| crystal | space group | theory | result |
|---|---|---|---|
| orthorhombic Bi3 Lu1 O6 | C222 | ML-HSE06 | optical permittivity ε_opt 5.14 |
| orthorhombic S5 Sc2 Ti1 | Cmcm | ML-r2SCAN | ε∞ (r2SCAN) 8.7 |
| triclinic F2 Zr1 | P-1 | ML-r²SCAN0 | optical permittivity ε_opt 4.94 |
| Tb2Zr2O7 | Fd-3m | ML-r2SCAN | optical permittivity ε_opt 4.43 |
| Al6GaFe6Ru3O24 | P3 | ML-r²SCAN and HSE06 | optical permittivity ε_opt 5.11 |
| orthorhombic Ga1 O3 Sc1 | Ibca | ML-r2SCAN | ε∞ (r2SCAN) 4.05 |
| orthorhombic As4 Ge1 Zn2 | Pnma | ML-r²SCAN and r²SCAN+rVV10 | optical permittivity ε_opt 13.9 |
| monoclinic Al4 K1 O23 Rb9 Si6 | C2/c | ML-r2SCAN | optical permittivity ε_opt 2.44 |